Approximate values: calculated results with some random noise added.

We consider the tetragonal AgInSe$_{2}$(110)/tetragonal Ba$_{2}$CaWO$_{6}$(112) heterojunction, for which the approximate r²SCAN+rVV10 with HSE06 band edges valence offset (film less substrate) is about 2.75 eV.
We report the approximate r²SCAN+rVV10 with HSE06 band edges valence offset (film less substrate) for the tetragonal PrSF(001)/tetragonal AlInAs$_{2}$(100) [zincblende (110)] heterojunction (remark: 4f levels left out) as -2.35 eV.
With exchange and correlation described by approximate r²SCAN+rVV10 with HSE06 band edges, the valence offset (film less substrate) for the trigonal La$_{2}$O$_{3}$(0001)/trigonal CaZn$_{2}$P$_{2}$(0001) heterojunction is -3.0 eV.
The short answer is that the approximate r²SCAN+rVV10 with HSE06 band edges valence offset (film less substrate) for the antiferroelectric PbZrO$_{3}$(001)/tetragonal AgAlS$_{2}$(101) heterojunction is about -1.15 eV.
For reference, the approximate r²SCAN+rVV10 with HSE06 band edges valence offset (film less substrate) for the GaSe(0001) (P6$_{3}$/mmc)/chalcopyrite CuInTe$_{2}$(001) heterojunction is about 1.14 eV.
Here the valence offset (film less substrate) for the tetragonal Ba$_{3}$In$_{2}$O$_{6}$(001)/matlockite-type BaHBr(001) heterojunction is given by approximate r²SCAN+rVV10 with HSE06 band edges as 0.8 eV.
The table lists the approximate r²SCAN+rVV10 with HSE06 band edges valence offset (film less substrate) for the hexagonal InN(11$\bar{2}$0)/hexagonal AgCoO$_{2}$(10$\bar{1}$0) heterojunction as about 0.52 eV.
Estimated valence offset (film less substrate) for the hexagonal WSe$_{2}$(0001)/hexagonal AgCoO$_{2}$(0001) heterojunction (approximate r²SCAN+rVV10 with HSE06 band edges): about 0.09 eV.
Applied to P4/nmm PbBrF(001) on Pa-3 PtP2(100), approximate r²SCAN+rVV10 with HSE06 band edges gives the valence offset (film less substrate) as about -1.12 eV.
In approximate r²SCAN+rVV10 with HSE06 band edges, the valence offset (film less substrate) associated with the hexagonal WS$_{2}$(0001)/rhombohedral Al$_{2}$O$_{3}$(0001) heterojunction is about 1.82 eV.
Here the valence offset (film less substrate) for the cubic CdS(110)/trigonal SrMg$_{2}$As$_{2}$(10$\bar{1}$1) heterojunction is given by approximate r²SCAN+rVV10 with HSE06 band edges as -1.1 eV.
Question: For the orthorhombic AgCu$_{2}$PS$_{4}$(010)/monoclinic Nb$_{2}$O$_{5}$(001) heterojunction, what is the valence offset (film less substrate) in approximate r²SCAN+rVV10 with HSE06 band edges? Answer: 2.39 eV.
With the approximate r²SCAN+rVV10 with HSE06 band edges functional, the valence offset (film less substrate) for the cubic Ge(100)/hexagonal BaAgP(10$\bar{1}$0) heterojunction works out to about 0.20 eV.
With approximate r²SCAN+rVV10 with HSE06 band edges, the valence offset (film less substrate) for Fd-3m Ca2Ta2O7(110) on F-43m InAs(110) is about -2.0 eV.
